ML-r2SCAN meta-GGA predicts that a crystalline TaZrC₂/amorphous Al₂O₃ gate stack, with 2 interfacial O atoms per nm² (remark: a learned potential made the glass) has an ideal work of separation with unrelaxed surfaces of 3.1 J m-2.
ML-r2SCAN meta-GGA predicts that a crystalline AuRu/amorphous ZrO₂ gate stack (remark: a learned potential made the glass) has an ideal work of separation with unrelaxed surfaces of 1.1 J m-2.
ML-r2SCAN meta-GGA predicts that a HfCr/amorphous ZrO₂ gate stack (remark: a learned potential made the glass) has an ideal work of separation with unrelaxed surfaces of 4.1 J m-2.
ML-r2SCAN meta-GGA gives a Ti₃Al/amorphous Al₂O₃ gate stack (remark: a learned potential made the glass) an ideal work of separation with unrelaxed surfaces of 2.9 J m-2.
ML-r2SCAN meta-GGA gives an AlV/amorphous ZrO₂ gate stack (remark: a learned potential made the glass) an ideal work of separation with unrelaxed surfaces of 2.2 J m-2.
ML-r2SCAN meta-GGA predicts that a largely disordered AgPb/amorphous HfO₂ gate stack, with 2 interfacial O atoms per nm² (remark: a learned potential made the glass) has an ideal work of separation with unrelaxed surfaces of 1.6 J m-2.
ML-r2SCAN meta-GGA gives a Zr₃V/amorphous HfO₂ gate stack (remark: a learned potential made the glass) an ideal work of separation with unrelaxed surfaces of 3.8 J m-2.
ML-r2SCAN meta-GGA gives a crystalline Zr₃Pb/amorphous Al₂O₃ gate stack, with 7 interfacial O atoms per nm² (remark: a learned potential made the glass) an ideal work of separation with unrelaxed surfaces of 2.5 J m-2.
ML-r2SCAN meta-GGA predicts that a Ba₃Re/amorphous HfO₂ gate stack (remark: a learned potential made the glass) has an ideal work of separation with unrelaxed surfaces of 2.4 J m-2.
ML-r2SCAN meta-GGA gives a crystalline TaW/amorphous ZrO₂ gate stack (remark: a learned potential made the glass) an ideal work of separation with unrelaxed surfaces of 3.6 J m-2.
ML-r2SCAN meta-GGA gives an Ir₃Re/amorphous Al₂O₃ gate stack (remark: a learned potential made the glass) an ideal work of separation with unrelaxed surfaces of 1.6 J m-2.
ML-r2SCAN meta-GGA predicts that an Ir₃Ru/amorphous Al₂O₃ gate stack, with 4.5 interfacial O atoms per nm² (remark: a learned potential made the glass) has an ideal work of separation with unrelaxed surfaces of 1.7 J m-2.